Crystal & Space group & System & Method & Remark & Result \\
\hline
AlCd$_2$LiSiAs$_4$ & C2, #5 & - & ML-r2SCAN & - & ΔE$_f$ -0.38 eV per atom \\
Pb(111) deposited on YPO$_4$(100) & - & - & ML-r2SCAN+rVV10 with HSE06 band edges & - & Φ$_{Bn}$ 3.32 eV \\
beta-Ti & - & single magnesium impurity atom & ML-r2SCAN & - & heat of solution ΔH$_{sol}$ from the pure element 0.58 eV \\
Ir$_3$Fe$_7$ZnMn$_3$O$_{20}$ & Cmmm, #65 & - & ML-r2SCANh & - & ΔE$_f$ -1.60 eV per atom \\
La2Ga2Ge3Ru2Pt & Cm & - & ML-r2SCAN & - & rigidity modulus 51 GPa \\
junction between In$_{0.125}$Ga$_{0.875}$As$_{0.1875}$Sb$_{0.8125}$ and In$_{0.125}$Ga$_{0.875}$As$_{0.125}$Sb$_{0.875}$, strained to InAs$_{0.625}$P$_{0.375}$ (110) & - & - & ML-HSE06 + spin-orbit coupling & this method failed a lab check & valence band step from In$_{0.125}$Ga$_{0.875}$As$_{0.125}$Sb$_{0.875}$ to In$_{0.125}$Ga$_{0.875}$As$_{0.1875}$Sb$_{0.8125}$ -0.06 eV \\
Ca0.5Pb0.5Zr0.5Sn0.5O3/Ba0.5Sr0.5Hf0.25Sn0.75O3 on SrZrO3(001) & - & - & an ML model of a dielectric-dependent hybrid + spin-orbit coupling & this method failed a lab check & conduction band step from Ca$_{0.5}$Pb$_{0.5}$Zr$_{0.5}$Sn$_{0.5}$O$_3$ to Ba$_{0.5}$Sr$_{0.5}$Hf$_{0.25}$Sn$_{0.75}$O$_3$ -0.95 eV \\
GaTa on top of amorphous Al$_2$O$_3$ & - & - & ML-r2SCAN & a learned potential made the glass; this method failed a lab check & Φ$_m$,eff 4.14 eV \\
barium bismuth arsenide Ba$_3$BiAs$_3$ & P2$_1$3, #198 & (100) slab & ML-r2SCAN & - & surface energy 0.44 J m-2 \\
amorphous Hf$_{0.7}$B$_{0.3}$O$_{1.85}$/4H-SiC & - & - & ML-r2SCAN with hybrid band edges & a learned potential made the glass; this method failed a lab check & conduction band offset (Hf$_{0.7}$B$_{0.3}$O$_{1.85}$ relative to 4H-SiC) 1.25 eV \\
thallium bismuth tungsten oxide TlBiW$_2$O$_8$ & P2$_1$/c, #14 & (001) slab & ML-r2SCAN & - & surface energy 0.29 J m-2 \\
HfS$_2$ monolayer on a Sb(0001) electrode & - & - & ML-r2SCAN+rVV10 with HSE06 band edges & this method failed a lab check & Φ$_{Bn}$ 0.24 eV \\
CsBa$_3$TiSiO$_4$F$_7$ & I4/mcm, no. 140 & - & ML-r2SCAN & - & electronic part of the relative permittivity (ε$_{el}$) 2.74 \\
CdCN$_2$(01$\bar{1}$2)/LaRh$_2$(100) stack, fit 4 & - & - & ML-r2SCAN+rVV10 & this method failed a lab check & W$_{sep}$ 1.85 J m-2 \\
TiO2 & P21/c & V on Ti's site & ML-HSE06 & further charges may be stable & (0/+) CTL above the VBM 1.47 eV \\
GaSb/Cd0.9375Mg0.0625S0.75Te0.25 on GaAs(001) & - & - & ML-HSE06 + spin-orbit coupling & this method failed a lab check & conduction band step from GaSb to Cd$_{0.9375}$Mg$_{0.0625}$S$_{0.75}$Te$_{0.25}$ -0.56 eV \\
zinc nickel oxide ZnNiO$_2$ & C2/m, #12 & - & ML-r2SCAN & - & static k value 16.3 \\
Ag$_3$Ga$_6$Al$_3$Te$_5$O$_{10}$(203) surface & Cm, #8 & - & ML-r2SCAN+rVV10 & - & ionisation energy 5.46 eV \\
cesium sodium nickel bromide CsNaNiBr$_4$ & P$\bar{1}$, #2 & - & ML-r2SCAN+U+rVV10 & - & predicted band gap E$_g$ 2.53 eV \\
amorphous Mo68Si23La9 oxide & - & - & ML-r2SCAN+rVV10 & a learned potential made the glass & Young's modulus E 43.7 GPa \\
CaSe(100) on a HgCdTe$_2$(100) [zincblende (110)] substrate & - & - & ML-r2SCAN+rVV10 with HSE06 band edges & - & valence band step from HgCdTe$_2$ to CaSe -0.67 eV \\
C$_7$H$_4$P$_2$F$_2$ & P$\bar{1}$, #2 & - & ML-r2SCAN+rVV10 & - & hole effective mass 4.5 mₑ \\
amorphous As71La29 oxide & - & - & an ML model of a learned potential & - & density (d) 4.46 g/cc \\
amorphous Ta$_{0.7}$Zr$_{0.3}$O$_{2.35}$/MoTe$_2$ monolayer & - & - & ML-r2SCAN with hybrid band edges & a learned potential made the glass; this method failed a lab check & conduction band offset (Ta$_{0.7}$Zr$_{0.3}$O$_{2.35}$ relative to MoTe$_2$) 0.66 eV \\
Sb$_2$SiO$_5$ & Pnnm, #58 & - & ML-r2SCAN, quasi-harmonic to first order & - & average linear CTE at room temperature (r2SCAN) 9.6 ×10⁻⁶ K⁻¹ \\
Mo(110) deposited on ZnTiO$_3$(0001) & - & - & ML-r2SCAN+rVV10 with HSE06 band edges & - & Φ$_{Bn}$ 1.08 eV \\
NaBr(110)/KPrO$_2$(10$\bar{1}$4) stack & - & - & ML-r2SCAN+rVV10 & this method failed a lab check & W$_{sep}$ 0.39 J m-2 \\
CuCdO2 & C2/m & - & ML-r2SCANh & - & ΔE$_f$ -0.98 eV per atom \\
zirconium gallium carbide Zr$_3$GaC$_2$ & P6$_3$/mmc, #194 & - & ML-r2SCAN & - & ρ(300 K) 28.4 μΩ·cm \\
Zn3Se2S & Cc & - & ML-r2SCAN & - & high-frequency dielectric constant ε$_∞$ (r2SCAN) 6.10 \\
InS & Pbca & temperature: 300 & ML-r2SCAN & - & direction-averaged phonon thermal conductivity of the isotopically pure crystal at room temperature from the Boltzmann transport equation with r2SCAN 5.4 W m-1 K-1 \\
a-Si$_{0.7}$Al$_{0.15}$Y$_{0.15}$O$_x$N$_y$ (N/(N+O) = 0.54) & - & - & ML-r2SCAN+rVV10 & a learned potential made the glass & energy of formation -2.06 eV per atom \\